- SnHfS3 [Pnma, #62], Nb atom occupying a Hf lattice site: ML-r2SCAN+rVV10 with HSE06 band edges (remark: further charges may be stable) E_CBM - E(+/0) 0.9 eV
- CuGaSe2 [I-42d], Ho on Ga's site: ML-DD-RSH-CAM (remark: further charges may be stable; 4f levels left out) E_CBM - E(+/0) 1.5 eV